HfTeS [P2₁3, no. 198], point defect F_Te by ML-r²SCAN with HSE06 band edges (remark: further charges may be stable) → E(+/0) - E_VBM 1.29 eV
CuSe [Cmcm, no. 63] by ML-r2SCAN → resistivity ρ at 300 K 40.1 μΩ·cm
Ca₃Ga₄Sb₂ [C2/m, no. 12] by ML-r2SCAN → bulk elastic modulus 47.1 GPa
Ag₆Ta₂O₅(AsO₄)₂ [C2/c, no. 15] by ML-r2SCAN → shear elastic modulus 19.3 GPa
GaN with an amorphous Al₀.₉Zr₀.₁O₁.₅₅ overlayer by ML-r²SCAN with hybrid band edges (remark: a learned potential made the glass; this method failed a lab check) → conduction band lineup (Al₀.₉Zr₀.₁O₁.₅₅ measured from GaN) 2.57 eV
Si₁₋ₓGeₓ (x = 0.84375)/Sn heterojunction (substrate: Si₀.₇₁₈₇₅Ge₀.₂₈₁₂₅(001)) by ML-HSE06+SOC (remark: this method failed a lab check) → conduction band lineup (Sn measured from Si₀.₁₅₆₂₅Ge₀.₈₄₃₇₅) -0.15 eV
MgAl₂CdAg₂Te₆ [P2₁/c, no. 14], point defect Br_Te, in the growth that favours it most by ML-r²SCAN+rVV10 with HSE06 band edges (remark: further charges may be stable) → defect formation energy at mid-gap 1.07 eV
GaN(10-10)–AuGa₂ interface by ML-r²SCAN with HSE06 band edges (remark: this method failed a lab check) → Schottky barrier Φn 1.01 eV
BaNd₂Te₄ [Pnma, no. 62], at 300 K by ML-r2SCAN → isotopically pure lattice thermal conductivity 1.18 W m-1 K-1
crystalline WAlC₂ gate electrode on amorphous HfO₂, with 7 interfacial O atoms per nm² by ML-r2SCAN (remark: a learned potential made the glass) → work of separation with slabs frozen at the interface geometry 3.13 J m-2
Al₁₂Ca₁₂Ni₇₆ amorphous alloy by ML-r2SCAN (remark: a learned potential made the glass) → formation energy E_f -0.10 eV/atom
Tc₃Ti gate electrode on amorphous SiO₂ by ML-r2SCAN (remark: a learned potential made the glass) → work of separation with slabs frozen at the interface geometry 1.95 J m-2